Surrogate-model predictions

formula	functional	remark	result
cubic Pd3Sn(110)/tetragonal Ti5Se4(100)	ML-r2SCAN+rVV10	-	work of separation per unit area 1.59 J/m²
Re(0001)/Hf-terminated SrHfO3(101)	ML-r2SCAN+rVV10	this method failed a lab check: a work of adhesion's change between two substrates	interface separation energy 1.52 J/m²
rhombohedral GaF3(10-14)/cubic AgBr(110)	ML-r2SCAN+rVV10	-	work of separation per unit area 0.55 J/m²
orthorhombic Y4C5(010)/hexagonal WN(0001)	ML-r2SCAN+rVV10	-	work of separation per unit area 4.03 J/m²
cubic SrTl(110)/tetragonal MoO2(101)	ML-r2SCAN+rVV10	-	work of separation per unit area 1.69 J/m²
Fm-3m Au(100) on F-43m ScPtSb(100)	ML-r2SCAN+rVV10	this method failed a lab check: work of separation	work of separation per unit area 2.25 J/m²
Ir(111)/BaO(001)	ML-r2SCAN+rVV10	this method failed a lab check: a work of adhesion's change between two substrates	interface separation energy 0.95 J/m²
tetragonal V3S(110)/orthorhombic Cu3Ge(100)	ML-r2SCAN+rVV10	-	work of separation per unit area 2.78 J/m²
hexagonal ZrNi3(0001)/monoclinic ZnSiO3(100)	ML-r2SCAN+rVV10	this method failed a lab check: work of separation	work of separation per unit area 2.4 J/m²
trigonal SnSe2(0001)/tetragonal BaCu2O2(100)	ML-r2SCAN+rVV10	-	work of separation per unit area 0.69 J/m²
Fm-3m Li2Te(111) on Pnma BaH2(001)	ML-r2SCAN+rVV10	-	work of separation per unit area 0.62 J/m²
Na(110)/diamond-type C(111)	ML-r2SCAN+rVV10	this method failed its lab check	interface separation energy 0.88 J/m²
hexagonal Ru2B3(10-10)/hexagonal Co(0001)	ML-r2SCAN+rVV10	-	work of separation per unit area 4.48 J/m²
tetragonal Ta2Ni(110)/hexagonal Be(10-10)	ML-r2SCAN+rVV10	-	work of separation per unit area 4.46 J/m²
Im-3m Mo(100) on Fm-3m PbS(100)	ML-r2SCAN+rVV10	this method failed a lab check: work of separation	work of separation per unit area 2.88 J/m²
cubic CuAu3(100)/tetragonal Hf3Te2(001)	ML-r2SCAN+rVV10	-	work of separation per unit area 1 J/m²
rhombohedral RbNdS2(0001)/orthorhombic CuSbS2(001)	ML-r2SCAN+rVV10	-	work of separation per unit area 0.32 J/m²
P42/mnm MgTa2O6(101) on P212121 ZnO2H2(001)	ML-r2SCAN+rVV10	-	work of separation per unit area 1.51 J/m²
Li(110)/Sn-terminated Ti2SnC(0001)	ML-r2SCAN+rVV10	this method has passed no lab check, and failed one on pairs that react	interface separation energy 2.28 J/m²
tetragonal SrGa4(101)/monoclinic TaSb2(20-1)	ML-r2SCAN+rVV10	-	work of separation per unit area 1.39 J/m²
Fm-3m HfO2(110) on Pna21 MgSiN2(010)	ML-r2SCAN+rVV10	-	work of separation per unit area 1.83 J/m²
cubic CdS(111)A/rhombohedral Bi2Se3(0001)	ML-r2SCAN+rVV10	-	work of separation per unit area 0.35 J/m²
rhombohedral PtTe(0001)/cubic Y2C3(110)	ML-r2SCAN+rVV10	-	work of separation per unit area 1.75 J/m²
tetragonal Nb5Te4(100)/trigonal Ge2As2Te5(0001)	ML-r2SCAN+rVV10	this method failed a lab check: work of separation	work of separation per unit area 0.19 J/m²